Estimated by a model fitted to DFT

When vanadium interstitial migration in cadmium telluride (q = +1) is calculated with ML-predicted r2SCAN meta-GGA, the migration barrier is 0.59 eV. When N on O's site next to Ti on Zr's site in HfZrO4 [Pc] (an ordered alloy) is calculated with ML-estimated HSE06 hybrid DFT, the pair binding energy ((N_{O}–Ti_{Zr})^{2-} from N_{O}^{1-} + Ti_{Zr}^{1-}, > 0 is attractive) is -0.21 eV. When the Ca-Zn pair (Ca_{Ga}–Zn_{Ga}) in gallium(III) phosphide is calculated with ML-estimated HSE06 hybrid DFT (remark: shallow levels aren't counted), the transition level ε(1-/2-) measured from the VBM is 0.36 eV. We ran ML-HSE06 hybrid DFT on the Hf-K pair (Hf_{Si}–K_{i}) in β-silicon nitride and found that its pair binding energy ((Hf_{Si}–K_{i})^{1-} from Hf_{Si}^{0} + K_{i}^{1-}, > 0 is attractive) is 1.7 eV. We ran ML-estimated HSE06 hybrid DFT on the B-In pair (B_{Ge}–In_{Ge}) in alpha-quartz germania and found that its pair binding energy (Fermi level at the conduction band minimum, > 0 is attractive) is -0.51 eV. We ran ML-estimated HSE06 hybrid DFT on the Mg-N pair (Mg_{Sn}–N_{O}) in rutile stannic oxide [P42/mnm] and found that its pair binding energy ((Mg_{Sn}–N_{O})^{0} from Mg_{Sn}^{0} + N_{O}^{0}, > 0 is attractive) is 1.71 eV. We ran ML-estimated HSE06 hybrid DFT on the Br-Sn pair (Br_{O}–Sn_{Si}) in alpha-quartz silicon dioxide (remark: shallow levels aren't counted) and found that its transition level ε(0/1-) measured down from the CBM is 2.23 eV. When a hafnium divacancy (V_{Hf}–V_{Hf}) in monoclinic hafnia [P21/c] is calculated with ML-predicted HSE06 hybrid DFT (remark: shallow levels aren't counted), the transition level ε(2-/3-) measured from the VBM is 2.19 eV. We ran surrogate HSE06 hybrid DFT on I interstitial migration in hexagonal lanthana [P-3m1] (q = +1) and found that its migration barrier is 0.98 eV. We ran ML-estimated HSE06 hybrid DFT on the Ag-Ca pair (Ag_{Ga}–Ca_{Ga}) in gallium(III) nitride and found that its pair binding energy ((Ag_{Ga}–Ca_{Ga})^{0} from Ag_{Ga}^{0} + Ca_{Ga}^{0}, > 0 is attractive) is 0.58 eV. When the C-Cu pair (C_{Si}–Cu_{i}) in 4H-silicon carbide [P63mc] is calculated with ML-HSE06 hybrid DFT, the pair binding energy (Fermi level at the valence band maximum, > 0 is attractive) is 0.79 eV. We ran ML-predicted HSE06 hybrid DFT on Hf on In's site next to Ta on Zn's site in InGaZnO4 [P2/m] (an ordered alloy) and found that its pair binding energy ((Hf_{In}–Ta_{Zn})^{2+} from Hf_{In}^{1+} + Ta_{Zn}^{1+}, > 0 is attractive) is -0.08 eV.